Rough figures, taken from calculations and perturbed at random.

For the phosphorus dopant replacing silicon at site 1 of atomic plane 4 (coordinated by 4 Si) at the interface between silicon and amorphous Co₀.₅₀Si₀.₅₀, sample 2, approximate r²SCAN (VASP, relaxed) gives the segregation energy relative to the bulk as -0.8 eV.
For the segregation energy relative to the bulk for B for Si in the film (site 9, with 5 Ti and 1 Si as neighbours) at a contact of amorphous Ti0.50(Si,Ge)0.50 on Si0.5Ge0.5, sample 12, the approximate r²SCAN (VASP, relaxed) value is 0.35 eV.
As for interstitial Sn in the amorphous film of an a-Ti₀.₅₀Si₀.₅₀/Si contact (site 1, 4 Ti and 5 Si neighbors, sample 23), the segregation energy relative to the bulk with approximate HSE06 with spin–orbit coupling comes out at -0.16 eV.
Question: For substitutional S at the Ge site with 8 Ti and 1 Si neighbours (site 10) in the amorphous layer of the a-Ti₀.₆₂(Si,Ge)0.38/Si₀.₅Ge₀.₅ contact (sample 1), what is the segregation energy relative to the bulk in approximate HSE06 with spin–orbit coupling? Answer: about -3.38 eV.
According to approximate r²SCAN (VASP, unrelaxed), the segregation energy relative to the bulk for S for Ge in the film (site 1, with 5 Ti and 1 Ge as neighbours) at a contact of amorphous Ti0.50(Si,Ge)0.50 on Si0.5Ge0.5, wide sample 3 equals -2.6 eV.
Using approximate HSE06 with spin–orbit coupling, we find that the segregation energy relative to the bulk for interstitial Sn in the amorphous film of an a-Ti₀.₅₀Si₀.₅₀/Si contact (site 1, 1 Ti and 8 Si neighbors, sample 1) is 0.07 eV.
The approximate r²SCAN (VASP, unrelaxed) data give the segregation energy relative to the bulk for As for Ge in the film (site 4, with 4 Ti, 1 Ge and 2 Si as neighbours) at a contact of amorphous Ti0.62(Si,Ge)0.38 on Si0.5Ge0.5, sample 1 as -1.15 eV.
With the approximate HSE06 with spin–orbit coupling functional, the segregation energy relative to the bulk for the Al-for-Ge substitution at site 4 in plane 3 of the a-Ti₀.₃₃(Si,Ge)0.67-on-Si₀.₅Ge₀.₅ contact (coordination 1 Ti + 1 Ge + 3 Si, sample 4) works out to -0.74 eV.
In this work, the segregation energy relative to the bulk for the antimony dopant replacing silicon at site 1 of atomic plane 4 (coordinated by 4 Si) at the interface between silicon and amorphous Pt₀.₅₀Si₀.₅₀, sample 3 at the approximate HSE06 with spin–orbit coupling level is -0.77 eV.
Here the segregation energy relative to the bulk for As for Si in plane 5 (site 3, with 4 Si as neighbours) at a contact of amorphous Ti0.50Si0.50 on Si, wide sample 2 is given by approximate r²SCAN (VASP, relaxed) as -0.3 eV.
